Crystal & Space group & Functional & net magnetic moment μ [μB/atom] \\
\hline
CaMg4Zn2 & No. 139 & ML-r²SCAN & 0.000 \\
Ca5Au4 & No. 64 & ML-r²SCAN & 0.001 \\